Machine-learning estimates, not calculations

Mo₂C(010) [Pbcn]/TaSi₂(101̄1) [P6₄22] interface / ML-estimated r2SCAN+rVV10 / interface separation energy 4.15 J/m^2
Nb₄AlC₃(0001) [P6₃/mmc]/AlGaAs₂(001) [P4̄m2] [zincblende (100)] interface / ML-estimated r2SCAN+rVV10 (remark: this method failed a lab check: work of separation) / interface separation energy 2.46 J/m^2
Ni₂Si(001) [Pnma]/FeNi₃(100) [Pm3̄m] interface / ML-estimated r2SCAN+rVV10 / interface separation energy 4.77 J/m^2
Y₂C(0001) [R3̄m]/YPtSb(110) [F4̄3m] interface / ML-estimated r2SCAN+rVV10 (remark: this method failed a lab check: work of separation) / interface separation energy 2.28 J/m^2
Ni(100) [Fm3̄m]/RbHoO₂(0001) [R3̄m] interface / ML-estimated r2SCAN+rVV10 (remark: this method failed a lab check: work of separation) / interface separation energy 0.46 J/m^2
Zr₂InN(0001) [P6₃/mmc]/Fe₂B(101) [I4/mcm] interface / ML-estimated r2SCAN+rVV10 / interface separation energy 4.4 J/m^2
Cmcm KCuO2(110) on R-3m RbTmO2(10-14) / ML-estimated r2SCAN+rVV10 / interface separation energy 0.56 J/m^2
TaIr₃(110) [Pm3̄m]/Pd₃Sn(111) [Pm3̄m] interface / ML-estimated r2SCAN+rVV10 / interface separation energy 3.7 J/m^2
Pm-3m NiAl(110) on Fm-3m Pt(111) / ML-estimated r2SCAN+rVV10 / interface separation energy 4.23 J/m^2
W(110) [Im3̄m]/Sc₂C(101̄0) [P3̄m1] interface / ML-estimated r2SCAN+rVV10 / interface separation energy 3 J/m^2
Hf₅Ge₃(101̄0) [P6₃/mcm]/RuO₂(100) [P4₂/mnm] interface / ML-estimated r2SCAN+rVV10 / interface separation energy 5.52 J/m^2
ScPd₃(110) [Pm3̄m]/BaTiO₃(100) [Amm2] interface / ML-estimated r2SCAN+rVV10 (remark: this method failed a lab check: work of separation) / interface separation energy 2.09 J/m^2